Calculated results with some random noise added

crystal & space group & system & method & remark & result \\
\hline
polar orthorhombic HfO2 & Pca21 & Sc on Hf's site next to Sr on Hf's site & approximate HSE06 & the host may rearrange around Sc_Hf–Sr_Hf(+1) & transition level above valence band (+1/0) 0.8 eV \\
alpha-Al2O3 & - & Cl atom occupying an O site beside a C_Al substitution & approximate HSE06 & C_Al–Cl_O can rearrange into a lower defect & location of ε(+1/0) above the valence band edge 4.63 eV \\